ML-DFT (r2SCAN) gives In3Ir2La in P6/mmm a mean interband ε″ (800–2500 nm) of 28.1.
ML-r2SCAN with HSE06 band edges gives the v_{Ta} defect in Ba2GaO6Ta in Im-3 (growth conditions most conducive to defect formation) (remark: further charges may be stable) a formation energy at the VBM for charge state -1 of 7.61 eV.
ML-DFT (r2SCAN) gives strontium lutetium oxide in Fd-3m a first-moment Debye temperature of 550 K.
ML-DFT (r2SCAN) predicts that Au2BiPd5Zn2 in P4/mbm has an atomization energy per atom of 3.52 eV atom⁻¹.